Compound & Symmetry & Case & Theory & Estimated gap at face [eV] \\
\hline
AlAu$_2$LiO$_{10}$TeZn$_2$ & P2$_1$2$_1$2, no. 18 & (111) slab & ML-r²SCAN+U & 0.75 \\